Rough figures, taken from calculations and perturbed at random

| Crystal | System | Functional | Remark | Result |
|---|---|---|---|---|
| fluorite-type CaF2 | Ga hopping between interstitial positions, q = +3 | approximate HSE06 hybrid DFT | r2SCAN's barrier changed by -0.60 eV from the smaller supercell to the larger, so it may not be converged in the cell's size | migration barrier (in all three dimensions) 1.03 eV |
| Cu | Zr–vacancy pair moving on the Cu sublattice | approximate r2SCAN meta-GGA | - | migration barrier (in all three dimensions) 1 eV |
| α-quartz GeO2 | Cu hopping between interstitial positions, q = +1 | approximate r2SCAN meta-GGA | - | migration barrier (along [0 0 1]) 0.51 eV |
| anatase TiO2 | Hf–vacancy pair moving on the Ti sublattice, q = -4 | approximate r2SCAN meta-GGA | The r2SCAN search in 216 sites also met a path whose top is at only about 2.3 eV | migration barrier (within the (1 0 -1) plane) 2.38 eV |